Properties predicted by machine learning for known or invented materials (not simulated directly)

Crystal	Symmetry	Functional	Remark	Result
amorphous As25Te58Se17	-	ML-r²SCAN+rVV10	a learned potential made the glass	Young modulus 18.1 GPa
orthorhombic Ga6InAl4Sn	Pmmm, orthorhombic	ML-r²SCAN	-	bulk modulus 63 GPa